amorphous Mg63Si28Al9 oxide / ML-DFT (r2SCAN) (remark: a learned potential made the glass) / static relative permittivity εr 8
Pm-3m LaPd3(110)/Pna2_1 BiInO3(100) stack / ML-r2SCAN+rVV10 with HSE06 band edges (remark: this method failed a lab check) / Schottky barrier height for electrons 1.6 eV
I4/mmm Pt2Si(112) on a F-43m SiC(110) substrate / ML-r2SCAN+rVV10 (remark: this method failed a lab check) / interface separation energy 3.0 J/m^2
amorphous As41Sb26Ga10Te23 / ML-DFT (r2SCAN) (remark: a learned potential made the glass) / static relative permittivity εr 30
FrMnH3 (space group P-1) / ML-DFT (r2SCAN) / estimated band gap 1.5 eV
NbMg2Na3O6 (space group C2/m), Na and Mg on each other's sites, charge: 0 / ML-DFT (r2SCAN) / formation energy of a pair of neighbouring anti-site defects 1.1 eV
SnGeSe4 (space group P-43m), substitutional O impurity at the Se site, at the allowed chemical potentials that minimize its formation energy / ML-r2SCAN+rVV10 with HSE06 band edges (remark: further charges may be stable) / defect formation energy at mid-gap 0.9 eV
ML PtSe2 on a Sb(0001) electrode / ML-r2SCAN+rVV10 / unrelaxed work of separation W_sep 0.3 J/m^2
Te0.53Al0.33B0.09Li0.05Ox glass / ML-r2SCAN with HSE06's shift (remark: a learned potential made the glass; this method failed a lab check) / estimated Tauc gap energy ET 3.9 eV
a-SiO2/a-HfO2 (Zr oxide layer, 3.6×10¹⁴ cations cm⁻²) / ML-DFT (r2SCAN) (remark: a learned potential made the glass; this method failed a lab check; the HfO2 is largely crystalline) / Vth change -0.09 V
Si0.55Al0.4Ti0.05Ox glass / ML-DFT (r2SCAN) (remark: a learned potential made the glass) / formation energy -3.0 eV/atom
P2_1/c Ag2SiS3(001)/R-3c Al2O3(01-12) interface / ML-r2SCAN+rVV10 with HSE06 band edges / hole barrier from the film into the substrate 2.3 eV
InTa4S8 (space group P63/mmc) / ML-DFT (r2SCAN) / shear modulus of elasticity 33 GPa
Ta3ZnSi (space group Pc) / ML-DFT (r2SCAN) / estimated band gap 0.0 eV
NiAl(110) on Ga2O3(100) (β-gallia structure) / ML-r2SCAN+rVV10 with HSE06 band edges / Schottky barrier height for electrons 0.3 eV
In0.0625Ga0.9375Sb/GaAs0.9375Sb0.0625 heterojunction on InAs(001) / ML-HSE06 with spin–orbit coupling (remark: this method failed a lab check) / hole barrier from the first layer into the second layer 0.2 eV
Co2Sr3N3 (space group I4/mmm), neutral Sr vacancy, under strontium-rich conditions / ML-DFT (r2SCAN) / defect formation energy 3.2 eV
(0 1 1)-oriented LiErB2 surface (space group Pnma) / ML-DFT (PBEsol) / E_vac − EF 2.6 eV
BeSiAsP (space group Cc), substitutional Cu impurity at the Be site / ML-r2SCAN with HSE06 band edges (remark: further charges may be stable) / transition level ε(0/+) measured from the VBM 0.1 eV
Sn2Al2Ca3 (space group Immm) / ML-DFT (r2SCAN) / plasma frequency 2.6 eV
AlCuSSe (space group Cc) / ML-r2SCAN+rVV10, quasi-harmonic to first order / r2SCAN-calculated average linear thermal expansivity at T = 300 K 8 ppm/°C
(11-20)-oriented Sn3Mg2O8 surface (space group P6_3mc), from the bulk band edges / ML-hybrid DFT (HSE06) / ionization potential (IP) 7.9 eV
monolayer PtTe2 on Pd(111) / ML-r2SCAN+rVV10 / unrelaxed work of separation W_sep 1.9 J/m^2
Ag3Cu4Ge2As3Se12 (space group I-42m) / ML-r2SCAN+rVV10 / B0 59 GPa
MnThI6 (space group P-31c) / ML-r2SCAN+rVV10 / electron band mass 4 m₀
LiYF4(112) with a Pt(111) overlayer / ML-r2SCAN+rVV10 with HSE06 band edges / Schottky barrier height for electrons 5.2 eV
Pnma YCuS2(100) on Cmcm Sr2Ta2O7(010) / ML-r2SCAN+rVV10 with HSE06 band edges / hole barrier from the film into the substrate 2.8 eV
I4/mmm MoSi2(001) on Pnma BaCu2Se2(100) / ML-r2SCAN+rVV10 (remark: this method failed a lab check) / interface separation energy 1.9 J/m^2
(1 3 1)-oriented RhCa5O6 surface (space group C2/m) / ML-r2SCAN+U / surface energy σ 0.8 J/m^2
Cu[B(OH)4]Cl (space group P4/n) / ML-DFT (r2SCAN) / direction-averaged phonon thermal conductivity of the isotopically pure crystal at 300 K from the Boltzmann transport equation with r2SCAN 4 W/(m K)
CuAl3SN5 (space group P21), (20-1) surface / ML-DFT (r2SCAN) / ionization potential (IP) 5.0 eV
NaMgAs (space group P4/nmm) / ML-hybrid DFT (HSE06) / estimated band gap 1.9 eV